Values estimated by a neural network for possibly hypothetical materials:

Q: What does ML-DFT-r2SCAN give for amorphous Se70Sr30 oxide (remark: a learned potential made the glass)?
A: The formation energy per atom (ΔEf) is -1.92 eV per atom.

Q: What does ML-r²SCAN with HSE06's shift give for amorphous Si72Ge28 oxynitride with 37% N (remark: a learned potential made the glass; this method failed a lab check)?
A: The predicted Tauc bandgap Eg is 4.46 eV.